* bilayer Y<sub>2</sub>PI<sub>2</sub>: ML-r2SCAN+rVV10 (remark: this method failed a lab check) interfacial work of separation 0.225 J/m²
* bilayer CoNiSe4: ML-r2SCAN+rVV10 (remark: this method failed a lab check) interfacial work of separation 0.686 J/m²
* bilayer V<sub>2</sub>S<sub>5</sub>: ML-r2SCAN+rVV10 (remark: this method failed a lab check) interfacial work of separation 0.324 J/m²
* bilayer MoCoTeO<sub>6</sub>: ML-r2SCAN+rVV10 (remark: this method failed a lab check) interfacial work of separation 0.543 J/m²
* bilayer V3IrS8: ML-r2SCAN+rVV10 (remark: this method failed a lab check) interfacial work of separation 0.368 J/m²
* bilayer Nb<sub>2</sub>PdS<sub>6</sub>: ML-r2SCAN+rVV10 (remark: this method failed a lab check) interfacial work of separation 0.350 J/m²
* double-layer LaAgP2Se6: ML-r2SCAN+rVV10 (remark: this method failed a lab check) interfacial work of separation 0.261 J/m²
* bilayer SnTeSe3: ML-r2SCAN+rVV10 (remark: this method failed a lab check) interfacial work of separation 0.307 J/m²
* bilayer MoCoSeO6: ML-r2SCAN+rVV10 (remark: this method failed a lab check) interfacial work of separation 0.492 J/m²
* bilayer CoTeO<sub>3</sub>(H<sub>2</sub>O): ML-r2SCAN+rVV10 (remark: this method failed a lab check) interfacial work of separation 0.456 J/m²
* bilayer CoSe: ML-r2SCAN+rVV10 (remark: this method failed a lab check) interfacial work of separation 0.380 J/m²
* bilayer OsAg2Cl6: ML-r2SCAN+rVV10 (remark: this method failed a lab check) interfacial work of separation 0.242 J/m²